Rough figures, taken from calculations and perturbed at random.

With approximate HSE06, the metastable (−1/−2) double acceptor level below the conduction band for a vacancy of Sr next to a vacancy of Sr in tetragonal SrTiO3 (I4/mcm) (remark: sensitive to the host's soft mode; the perfect host can distort, which the reference lacks; the host may rearrange around v_Sr–v_Sr(-1)) is about 2.46 eV.
Estimated metastable (+5/+4) transition level below the conduction band for C on O's site next to Mg on In's site in bixbyite In2O3 (Ia-3) (remark: C_O–Mg_In(+5) may not be converged) (approximate HSE06): 0.5 eV.
System: a defect pair of a Cd vacancy and a Te vacancy in cadmium telluride (CdTe); functional: approximate HSE06; metastable (+2/+1) double donor level below the conduction band: 1.43 eV.
For a defect pair of a Si dopant on a Hf site and an O vacancy in monoclinic hafnia, we find the approximate HSE06 metastable donor ionization energy (+1/0) to be about 1.80 eV.
For C on N's site next to a vacancy of Ga in wurtzite GaN (P63mc) (remark: C_N–v_Ga(0) can rearrange into a lower defect; C_N–v_Ga can rearrange into a lower defect), the metastable donor ionization energy (+1/0) at the approximate HSE06 level of theory is 1.99 eV.
Entry for a defect pair of a Mg dopant on a Hf site and a Sc dopant on a Hf site in hafnia (HfO₂) (Pca2₁): approximate HSE06 metastable (−2/−3) triple acceptor level below the conduction band = 4.81 eV.
The short answer is that the approximate HSE06 metastable (+4/+3) transition level below the conduction band for a defect pair of a N dopant on an O site and a Ga self-interstitial in β-gallium(III) oxide (remark: N_O–Ga_i(+4) may not be converged) is about 2.9 eV.
